compound; method; remark; result
interface of In0.125Al0.875N with AlSb, strained to GaN (0001); ML-HSE06 with spin–orbit coupling; this method failed a lab check; valence band discontinuity ΔE_v (positive if higher in In0.125Al0.875N) -2.0 eV
In0.1875Al0.0625Ga0.75As/In0.125Ga0.875As0.875Sb0.125 on GaAs(001); ML-HSE06 with spin–orbit coupling; this method failed a lab check; valence band discontinuity ΔE_v (positive if higher in In0.1875Al0.0625Ga0.75As) -0.2 eV
interface of In0.5Ga0.5As with In0.375Al0.625P, strained to InP (001); ML-HSE06 with spin–orbit coupling; this method failed a lab check; valence band discontinuity ΔE_v (positive if higher in In0.5Ga0.5As) 0.5 eV
interface of Ge with Al0.625Ga0.375As, strained to InP (001); ML-HSE06 with spin–orbit coupling; this method failed a lab check; valence band discontinuity ΔE_v (positive if higher in Ge) 0.9 eV
interface of Zn0.3125Cd0.6875Se with Al0.3125Ga0.6875As, strained to AlP0.3125Sb0.6875 (001); ML-HSE06 with spin–orbit coupling; this method failed a lab check; valence band discontinuity ΔE_v (positive if higher in Zn0.3125Cd0.6875Se) -0.9 eV
interface of Zn0.75Mg0.25S0.8125Te0.1875 with Al0.8125Ga0.1875P, strained to GaAs0.125P0.875 (110); ML-HSE06 with spin–orbit coupling; this method failed a lab check; valence band discontinuity ΔE_v (positive if higher in Zn0.75Mg0.25S0.8125Te0.1875) -0.1 eV
interface of AlP with AlAs0.375Sb0.625, strained to Al0.1875Ga0.8125As (001); ML-HSE06 with spin–orbit coupling; this method failed a lab check; valence band discontinuity ΔE_v (positive if higher in AlP) -1.3 eV
interface of In0.3125Ga0.6875As0.75Sb0.25 with In0.75Ga0.25As, strained to In0.5Al0.5As (001); ML-HSE06 with spin–orbit coupling; this method failed a lab check; valence band discontinuity ΔE_v (positive if higher in In0.3125Ga0.6875As0.75Sb0.25) 0.2 eV
interface of In0.625Al0.1875Ga0.1875As with In0.25Ga0.75As0.75Sb0.25, strained to GaAs (001); ML-HSE06 with spin–orbit coupling; this method failed a lab check; valence band discontinuity ΔE_v (positive if higher in In0.625Al0.1875Ga0.1875As) -0.4 eV
interface of InAs0.1875P0.8125 with In0.5Ga0.5As, strained to AlP (001); ML-HSE06 with spin–orbit coupling; this method failed a lab check; valence band discontinuity ΔE_v (positive if higher in InAs0.1875P0.8125) -0.3 eV
interface of In0.3125Ga0.6875P with In0.3125Al0.6875As0.75P0.25, strained to Ge (110); ML-HSE06 with spin–orbit coupling; this method failed a lab check; valence band discontinuity ΔE_v (positive if higher in In0.3125Ga0.6875P) -0.1 eV
interface of In0.6875Al0.3125P with GaP, strained to GaAs0.3125P0.6875 (001); ML-HSE06 with spin–orbit coupling; this method failed a lab check; valence band discontinuity ΔE_v (positive if higher in In0.6875Al0.3125P) 0.0 eV
interface of In0.75Al0.25As with In0.625Al0.375As0.6875P0.3125, strained to InAs (001); ML-HSE06 with spin–orbit coupling; this method failed a lab check; valence band discontinuity ΔE_v (positive if higher in In0.75Al0.25As) 0.1 eV
Al0.9375Ga0.0625P/In0.625Al0.375P on GaAs(001); ML-HSE06 with spin–orbit coupling; this method failed a lab check; valence band discontinuity ΔE_v (positive if higher in Al0.9375Ga0.0625P) -0.2 eV
interface of Zn0.0625Cd0.9375Te with In0.5625Al0.4375As0.5625Sb0.4375, strained to Hg0.25Mg0.75Se (110); ML-HSE06 with spin–orbit coupling; this method failed a lab check; valence band discontinuity ΔE_v (positive if higher in Zn0.0625Cd0.9375Te) 0.0 eV
In0.5625Ga0.4375P/In0.8125Ga0.1875As0.5P0.5 on GaAs0.125Sb0.875(001); ML-HSE06 with spin–orbit coupling; this method failed a lab check; valence band discontinuity ΔE_v (positive if higher in In0.5625Ga0.4375P) 0.0 eV
interface of In0.4375Ga0.5625As with Al0.4375Ga0.5625P0.5625Sb0.4375, strained to InP (001); ML-HSE06 with spin–orbit coupling; this method failed a lab check; valence band discontinuity ΔE_v (positive if higher in In0.4375Ga0.5625As) -0.1 eV
interface of Si with Zn0.4375Mg0.5625S0.9375Te0.0625, strained to GaAs (110); ML-HSE06 with spin–orbit coupling; this method failed a lab check; valence band discontinuity ΔE_v (positive if higher in Si) 1.5 eV
interface of Al0.625Ga0.375As with In0.875Al0.125As, strained to AlAs (110); ML-HSE06 with spin–orbit coupling; this method failed a lab check; valence band discontinuity ΔE_v (positive if higher in Al0.625Ga0.375As) -0.6 eV
interface of In0.1875Ga0.8125As0.25Sb0.75 with GaSb, strained to GaSb (110); ML-HSE06 with spin–orbit coupling; this method failed a lab check; valence band discontinuity ΔE_v (positive if higher in In0.1875Ga0.8125As0.25Sb0.75) -0.1 eV
interface of In0.0625Ga0.9375As with In0.8125Ga0.1875As, strained to In0.75Al0.25As (001); ML-HSE06 with spin–orbit coupling; this method failed a lab check; valence band discontinuity ΔE_v (positive if higher in In0.0625Ga0.9375As) 0.2 eV
Ge0.875Si0.125/Al0.125Ga0.875As0.5P0.5 on GaAs(001); ML-HSE06 with spin–orbit coupling; this method failed a lab check; valence band discontinuity ΔE_v (positive if higher in Ge0.875Si0.125) 0.7 eV
In0.1875Al0.75Ga0.0625N/In0.0625Al0.75Ga0.1875N on ZnO(0001); ML-HSE06 with spin–orbit coupling; this method failed a lab check; valence band discontinuity ΔE_v (positive if higher in In0.1875Al0.75Ga0.0625N) 0.0 eV
interface of Cd0.125Zn0.875O with Mg0.375Zn0.625O, strained to Cd0.125Zn0.875O (0001); ML-HSE06 with spin–orbit coupling; this method failed a lab check; valence band discontinuity ΔE_v (positive if higher in Cd0.125Zn0.875O) 0.4 eV
In0.625Al0.375P/GaAs on Ge(110); ML-HSE06 with spin–orbit coupling; this method failed a lab check; valence band discontinuity ΔE_v (positive if higher in In0.625Al0.375P) -0.6 eV
interface of Zn0.25Cd0.75Se with ZnS0.1875Te0.8125, strained to AlSb (110); ML-HSE06 with spin–orbit coupling; this method failed a lab check; valence band discontinuity ΔE_v (positive if higher in Zn0.25Cd0.75Se) -0.7 eV
interface of In0.75Ga0.25As with In0.4375Al0.5625As, strained to InP (001); ML-HSE06 with spin–orbit coupling; this method failed a lab check; valence band discontinuity ΔE_v (positive if higher in In0.75Ga0.25As) 0.4 eV
Si0.25Ge0.75/In0.625Al0.375P on Si0.5Ge0.5(001); ML-HSE06 with spin–orbit coupling; this method failed a lab check; valence band discontinuity ΔE_v (positive if higher in Si0.25Ge0.75) 0.9 eV
interface of Al0.875Ga0.125As with GaAs0.6875P0.3125, strained to In0.375Al0.625As (001); ML-HSE06 with spin–orbit coupling; this method failed a lab check; valence band discontinuity ΔE_v (positive if higher in Al0.875Ga0.125As) -0.5 eV
In0.25Ga0.75As0.5625P0.4375/In0.125Ga0.875As0.875Sb0.125 on In0.125Al0.875As(001); ML-HSE06 with spin–orbit coupling; this method failed a lab check; valence band discontinuity ΔE_v (positive if higher in In0.25Ga0.75As0.5625P0.4375) -0.3 eV
In0.625Ga0.375As/GaAs on InP(001); ML-HSE06 with spin–orbit coupling; this method failed a lab check; valence band discontinuity ΔE_v (positive if higher in In0.625Ga0.375As) -0.1 eV
interface of Hg0.1875Cd0.8125S0.875Te0.125 with In0.4375Ga0.5625Sb, strained to GaSb (001); ML-HSE06 with spin–orbit coupling; this method failed a lab check; valence band discontinuity ΔE_v (positive if higher in Hg0.1875Cd0.8125S0.875Te0.125) -1.4 eV